compound & space group & functional & remark & result \\
\hline
SrSn0.75Ge0.25O3/Ba0.5Sr0.5TiO3 on SrTiO3(001) & - & an ML model of a dielectric-dependent hybrid+SOC & this method failed a lab check & CBM of the second layer relative to the first layer -0.08 eV \\
amorphous As71Al29 oxynitride with 17% N & - & ML-HSE06 & a learned potential made the glass & predicted band gap including tail states 3.79 eV \\
tetragonal Ru₂PdMg₄Cs₃Cl₁₇ & P4/mbm & ML-r2SCAN+rVV10 & - & conduction-band effective mass 12.0 m₀ \\
Bi₂Te₃ monolayer/ZrTe₂ interface & - & ML-r2SCAN+rVV10 with HSE06 band edges & this method failed a lab check & electron Schottky barrier -0.07 eV \\
orthorhombic BaTh₂H₆ (barium thorium hydride) & Immm & ML-r2SCAN & - & ΔH_f -0.59 eV atom⁻¹ \\
tetragonal Y-Al-Au compound Y₁₉Al₁₂Au₁₂(112) surface & I4₁/amd & ML-r2SCAN & - & electron work function 3.27 eV \\
orthorhombic Ho-La compound Ho₃La & Pnma & ML-r2SCAN & - & plasma frequency 1.94 eV \\
monoclinic Ca-Pd-Zn compound Ca₃Pd₂Zn₄(310) surface & C2/m & ML-PBEsol & - & electron work function 3.35 eV \\
Sr₂Sn(001) on AgInS₂(110) & - & ML-r2SCAN+rVV10 with HSE06 band edges & - & VBM of the film relative to the substrate 1.40 eV \\
glassy aluminum zirconium hafnium oxynitride (Al₀.₃₅Zr₀.₃₄Hf₀.₃₁O₀.₀₇₄N₁.₁₆₇) & - & ML-r2SCAN+rVV10 & a learned potential made the glass & formation energy -1.74 eV atom⁻¹ \\
La3AlZnIn5Ni & P4mm & ML-r2SCAN & - & B_0 64 GPa \\
InAsP (P content 25%)/InGaAs (In content 43.75%) heterostructure (substrate: Ge(110)) & - & ML-HSE06+SOC & this method failed a lab check & VBM of the first layer relative to the second layer 0.09 eV \\